As2TeS2 (Cm), v_Te / ML-r2SCAN with HSE06 band edges (remark: further charges may be stable) / transition level above valence band (+1/0) 0.6 eV